Estimates for ideal, clean interfaces

Calculations on Sr(111) on a C54-structured TiSi2(010) substrate with surrogate r²SCAN+rVV10 (remark: this method has passed no lab check, and failed one on pairs that react) yield a work of separation (WoS) of 1.84 J/m2.